Sr3AlP3 in Pnma, P self-interstitial, in the growth that favours it most by ML-r²SCAN with HSE06 band edges (remark: further charges may be stable) → defect formation energy at mid-gap 1.68 eV
Sr3SnSeS3 in R3m, Sr on the Sn site, in the growth that favours it most by ML-r²SCAN with HSE06 band edges (remark: further charges may be stable) → defect formation energy at mid-gap 0.06 eV
CdSiAsP in Cc, C-for-P substitution, in the growth that favours it most by ML-r²SCAN with HSE06 band edges (remark: further charges may be stable) → defect formation energy at mid-gap 1.92 eV
CaTcSiO5 in P-1, Ca-site vacancy, in the growth that favours it most by ML-r²SCAN with HSE06 band edges (remark: further charges may be stable) → defect formation energy at mid-gap 1.44 eV
Cd2GeSiSb4 in I-4, In-for-Cd substitution, in the growth that favours it most by ML-r²SCAN+rVV10 with HSE06 band edges (remark: further charges may be stable) → defect formation energy at mid-gap 0.32 eV
FeSn4Se4S in Imm2, Sn-site vacancy, in the growth that favours it most by ML-r²SCAN with HSE06 band edges (remark: further charges may be stable) → defect formation energy at mid-gap 0.33 eV
KBaBi in F-43m, Ba vacancy, in the growth that favours it most by ML-r²SCAN with HSE06 band edges (remark: further charges may be stable) → defect formation energy at mid-gap 1.92 eV
uzonite (As4S5), Zn interstitial by an ML model of the study of a defect (r²SCAN+rVV10, against HSE06's band edges) (remark: further charges may be stable) → defect formation energy (DFE) with EF at the center of the band gap, under defect-favoring growth conditions 2.02 eV
TiTaSbO6 in Pna21, Sb self-interstitial, in the growth that favours it most by ML-r²SCAN with HSE06 band edges (remark: further charges may be stable) → defect formation energy at mid-gap 2.34 eV
Cu2In2Te3S in C2, N-for-Te substitution, in the growth that favours it most by ML-r²SCAN+rVV10 with HSE06 band edges (remark: further charges may be stable) → defect formation energy at mid-gap 2.70 eV
Ca6Be3Al2N8 in C2/c, Al on N's site, in the growth that favours it most by ML-r²SCAN with HSE06 band edges (remark: further charges may be stable) → defect formation energy at mid-gap 5.22 eV
In3AlP4 in P-43m, interstitial P, in the growth that favours it most by ML-r²SCAN with HSE06 band edges (remark: further charges may be stable) → defect formation energy at mid-gap 2.87 eV
SrHfN2 in I41/amd, Rb on Sr's site, in the growth that favours it most by ML-r²SCAN with HSE06 band edges (remark: further charges may be stable) → defect formation energy at mid-gap 1.92 eV
BaO in Fm-3m, interstitial Si by an ML model of the study of a defect (r²SCAN, against HSE06's band edges) (remark: further charges may be stable) → defect formation energy (DFE) with EF at the center of the band gap, under defect-favoring growth conditions -0.63 eV
PtS2 in P-3m1, Tb on Pt's site, in the growth that favours it most by ML-r²SCAN+rVV10 with HSE06 band edges (remark: further charges may be stable) → defect formation energy at mid-gap 2.01 eV
Sr6CaHf(BO3)6 in R-3, Ho-for-Ca substitution, in the growth that favours it most by ML-r²SCAN with HSE06 band edges (remark: further charges may be stable) → defect formation energy at mid-gap -0.68 eV
Ba2LaTaO6 in P21/c, Gd-for-La substitution, in the growth that favours it most by ML-r²SCAN with HSE06 band edges (remark: further charges may be stable) → defect formation energy at mid-gap -0.22 eV
ScInO3 in R-3, F on O's site, in the growth that favours it most by ML-r²SCAN with HSE06 band edges (remark: further charges may be stable) → defect formation energy at mid-gap -0.28 eV
WMoSe4 in Cmm2, Ni-for-W substitution, in the growth that favours it most by ML-r²SCAN+rVV10 with HSE06 band edges (remark: further charges may be stable) → defect formation energy at mid-gap 2.24 eV
MgZn3Cd3GeTe8 in P2/c, Zn vacancy, in the growth that favours it most by ML-r²SCAN+rVV10 with HSE06 band edges (remark: further charges may be stable) → defect formation energy at mid-gap 0.01 eV
Cd4TeSe3 in P-43m, Mn-for-Cd substitution, in the growth that favours it most by ML-r²SCAN+rVV10 with HSE06 band edges (remark: further charges may be stable) → defect formation energy at mid-gap 0.01 eV
LaPaCrCuSe6 in R-3m, Pa self-interstitial, in the growth that favours it most by ML-r²SCAN with HSE06 band edges (remark: further charges may be stable) → defect formation energy at mid-gap 2.63 eV
GaTe in C2/m, interstitial Co by an ML model of the study of a defect (r²SCAN+rVV10, against HSE06's band edges) (remark: further charges may be stable) → defect formation energy (DFE) with EF at the center of the band gap, under defect-favoring growth conditions 1.59 eV
LiZn3InS5 in P1, Zn on the Li site, in the growth that favours it most by ML-r²SCAN with HSE06 band edges (remark: further charges may be stable) → defect formation energy at mid-gap -0.12 eV
Y3Ga5O12 in Ia-3d, H interstitial by an ML model of the study of a defect (r²SCAN, against HSE06's band edges) (remark: further charges may be stable) → defect formation energy (DFE) with EF at the center of the band gap, under defect-favoring growth conditions 0.61 eV
Mg2NF in I41/amd, C on N's site, in the growth that favours it most by ML-r²SCAN with HSE06 band edges (remark: further charges may be stable) → defect formation energy at mid-gap 2.31 eV
Ruddlesden-Popper Rb2CdCl4, Br interstitial, in the growth that favours it most by ML-r²SCAN+rVV10 with HSE06 band edges (remark: further charges may be stable) → defect formation energy at mid-gap 1.45 eV
Al2O3 in Imm2, Sb-for-O substitution, in the growth that favours it most by ML-r²SCAN with HSE06 band edges (remark: further charges may be stable) → defect formation energy at mid-gap 4.19 eV
ZnS in P63mc, H interstitial, in the growth that favours it most by ML-r²SCAN with HSE06 band edges (remark: further charges may be stable) → defect formation energy at mid-gap 2.18 eV
fluorite CaF2, H interstitial, in the growth that favours it most by ML-r²SCAN with HSE06 band edges (remark: further charges may be stable) → defect formation energy at mid-gap 1.91 eV
Ca2SiSe4 in Pnma, interstitial H, in the growth that favours it most by ML-r²SCAN+rVV10 with HSE06 band edges (remark: further charges may be stable) → defect formation energy at mid-gap 1.74 eV
Zn2Mo3O8 in P63mc, Hg-for-Zn substitution by an ML model of the study of a defect (r²SCAN, against HSE06's band edges) (remark: further charges may be stable) → defect formation energy (DFE) with EF at the center of the band gap, under defect-favoring growth conditions 1.76 eV